Estimates, from a fitted model

Columns: ML-estimated band gap E_g [eV]; ML-estimated Debye θ [K]; ML-estimated enthalpy of formation [eV/atom]
RbZn4P2.97As0.03 is 1.34, 300, -0.43
Na0.56La0.44TiO3 is 3.36, 570, -3.28
Ca3Sc2Zn2S2O5 is 3.71, 430, -2.84
SiSSe is 2.61, 190, -0.72
KDy2Ag0.7Cl6.3 is 4.38, 190, -2.29
Ba2MgMn2(SO)2 is 2.04, 300, -2.13
Li3TbCr6As2O17 is 2.55, 610, -2.37
Ba2Sc2O5 is 4.58, 400, -3.52
Sb1.985Ni0.015Te3 is 0.26, 160, -0.12
Ba4Bi4SnSe12 is 0.65, 180, -1.11
K2Pb2.4Ba0.6C3O9F2 is 4.30, 280, -1.93
EuGa2Se3.96Te0.04 is 2.21, 210, -1.25
Ba2O6Os0.95Ta0.05Zn is 0.84, 330, -2.23
La0.96FeN0.56O2.44 is 1.46, 390, -2.41
Y4AlTlNiTe9 is 0.53, 190, -1.14
Sr3Ta2ZnO9 (P-3m1) is 4.45, 360, -3.14